Estimates, from a fitted model

# ML-estimated average atomic volume [Å³]
As2 K2 Mg1 Mo1 O10 is 15.06
Al1 Fe5 H16 N2 O14 is 8.53
Cs1 Mg7 N10 Ta3 is 14.10
BaCuGe4O10 (P4/ncc) is 14.21
Tl2HgC2N2O3 is 17.53
ordered ScBaMg0.5Cd0.5F7 is 13.57
Ca2MoS3F4 is 18.30
P1 Sb2 is 25.9
Rb2PdI4 is 45.3
H1 Lu1 O5 S1 is 10.95
Br1 Ga13 H18 O38 Si5 is 9.85
GdCo2O8 is 14.10
Br6 Cs4 Hg1 is 40.8
Br1 O4 S1 Tb1 (C2/m) is 17.03
RbSr2YCo2O7 is 14.28
Ba2 Bi7 H1 O14 is 16.95
NdMn2Ge2 is 18.28
CoTeBr is 24.1
BaTi4(PO4)6 is 12.99
Ca3LiSO6 is 12.56
F3 Fe1 H2 O2 Pb1 is 11.54
Cr1 F7 Tl2 Zn1 is 15.09
Cu2 Gd1 Se5 Sr2 (C2/m) is 24.0
Ir1 Na4 Ru1 S6 is 19.18